Formula	Space group	Functional	Result
Mg3B2N4	P2_1/m	ML-r2SCAN	optical dielectric constant calculated with r2SCAN 3.6
calcium yttrium thulium telluride CaYTmTe4	C2/c	ML-r2SCAN	optical dielectric constant calculated with r2SCAN 7.2
Tl4ScOsO4F4	Cmmm	ML-r2SCAN	optical dielectric constant calculated with r2SCAN 4.9
V3As2O9	P4bm	ML-HSE06, on the structure from r2SCAN+U	high-frequency relative permittivity 4.0